Estimates, from a fitted model

ML-estimated elastic constant C11 [GPa]
Eu1 F3 K1 80
Fe1 Sc1 130
F3 Rb1 Sr1 90
tetragonal Co1 Hg1 O6 Ti2 [P4_2mc] 260
Ag2 Ba1 F6 Ni1 100
Br13 K5 Pb4 29
Na1 Nb1 S3 66
NiPtIr2 410
Hf1.7Co0.3 170
Al1 P1 Se4 40
Fe1 P1 Se4 72
S3 Sb7 78
Mo0.1Pd0.9 270
C1 Mo1 618
Zn0.63Ni0.37O 270
Fe0.564Ni0.376O 250
Cs1 Cu1 F3 49
hexagonal Sr0.0808Ba0.9292AgSb [P6_3/mmc] 100
B2 C1 Mn2 Tb1 330
B3 Yb1 390
Ca1 F8 I1 Rb1 36
Gd4.3CoMg0.7 68
Fe1 Ga1 Pd2 170
Er4.31CoFe0.69 80